Surrogate-model predictions

{"formula": "α-quartz GeO2", "case": "Ba_Ge-Be_Ge pair", "xc": "ML-HSE06", "binding energy of the neutral pair [eV]": 3.12}
{"formula": "sphalerite-type CdTe", "case": "Y substituting for Cd paired with a single Cd vacancy at nearest-neighbour distance", "xc": "surrogate HSE06", "binding energy (positive if they attract) (between neutral defects) [eV]": 1.33}
{"formula": "3C-SiC", "case": "nearest-neighbor pair of a carbon vacancy and silicon in place of one carbon atom", "xc": "estimated HSE06", "remark": "shallow levels aren't counted", "+2/0 level relative to the VBM [eV]": 1.55}
{"formula": "polar orthorhombic HfO2", "case": "Cu on interstitial sites carrying total charge -1", "xc": "ML-predicted HSE06", "migration barrier [eV]": 1.14}